Estimates, from a fitted model

For each compound: ML-estimated Debye temperature [kelvin]; ML-estimated formation enthalpy per atom [eV/atom]
Te2P2S 197, -0.04
HoGa5Ag 276, -0.36
LaAl2Rh 282, -0.8
Ga9W2 277, -0.08
Pt0.1Zr0.9CoSb 370, -0.74
TiPd2Cd 239, -0.50
TiHfS 372, -1.2
Ba3Cu3Si4Ag6P9 276, -0.45
Ho2Si3Au 346, -0.79
Na0.44Ca0.56Cu3Ru4O12 525, -1.2
Ti0.5Mo0.5 348, -0.12
Hg2H3Cl7 130, -0.68
CeNi2Al9 440, -0.44
Ge0.67Sb0.33 261, 0.00
Lu0.23Sc0.77MnSi 438, -0.66
AgGe 234, 0.09
Fe2Sb 257, 0.02
Ti0.9Er0.1 354, -0.04
TiHfP (F-43m) 377, -1.2
CaCu1.767Li0.093P2 358, -0.69
LaRhPb 199, -0.75
NbTaTiVSc 238, -0.05
Ca3Bi2(SiO4)3 433, -2.8
CaGd3Mn2Sb2As3 236, -1.1